However they are worded, all statements below give machine-learned estimates of the named method's results, not calculations or measurements. Some random noise has been added.

What does surrogate HSE give for the association energy (energy cost of separating the pair) for neutral pair from neutral constituents of a Br substitutional complexed with an Al interstitial defect in diamond-cubic germanium? 2.6 eV.
In the case of the defect in diamond-cubic Ge made by adding an interstitial Pd atom to a dopant-vacancy complex of composition Be4V (remark: all defects neutral), the binding energy of the added interstitial from surrogate HSE is 2.4 eV.
Within surrogate HSE, the association energy (positive means attraction) for neutral defects for the Li-Sc pair (Li_Si–Sc_Si) in zinc-blende Si0.5Ge0.5 (F-43m, chemically ordered alloy) comes to 2.2 eV.
In the case of B at an interstitial site neighboring a vanadium substitutional in diamond cubic silicon (Fd-3m), the binding energy (energy released on pairing) for neutral defects from surrogate HSE is 2.3 eV.
Question: For the ($\mathrm{Zr_{i}}$ + $\mathrm{Zn_{Si}}$) complex in zinc blende SiGe (alloy in an ordered configuration), what is the binding energy E$_b$ (> 0 is attractive) for neutral defects in surrogate HSE? Answer: 2.17 eV.
In the case of the Hf_{i}-Zr_{Si} complex in zinc-blende SiGe (chemically ordered alloy), the binding energy (positive if they attract) (between neutral defects) from surrogate HSE is about 1.8 eV.
With surrogate HSE, the complex binding energy (neutral pair from neutral constituents, > 0 is attractive) for Ru on Si's site next to interstitial Ru in diamond cubic Si (Fd-3m) is 1.5 eV.
The surrogate HSE result for the pair binding energy for neutral pair from neutral constituents (energy released on pairing) of a Cd substitutional paired with a Fe interstitial defect in Ge is 1.26 eV.
Checked the surrogate HSE binding energy of the complex for neutral pair from neutral constituents (positive if bound) for H on Si's site next to Se on Si's site in diamond cubic Si (Fd-3m) and got 3.2 eV.
For As on Ge's site next to interstitial Hf in zinc-blende SiGe (F-43m, an ordered alloy), we find the surrogate HSE binding energy (positive if they attract) (between neutral defects) to be about 0.57 eV.
The surrogate HSE data give the binding energy E_b (> 0 is attractive) for neutral defects for Br on Si's site next to Sr on Ge's site in zinc-blende SiGe (F-43m, an ordered alloy) as 3.3 eV.
The surrogate HSE binding energy (positive if they attract) (between neutral defects) for a Pt_i-La_Ge pair in diamond-cubic Ge (Fd-3m) is about 2.1 eV.
Note on a complex of the Hf interstitial and the H interstitial in zinc-blende SiGe (F-43m, an ordered alloy): pair binding energy (neutral defects, isolated defects minus complex) with surrogate HSE is about 1.34 eV.
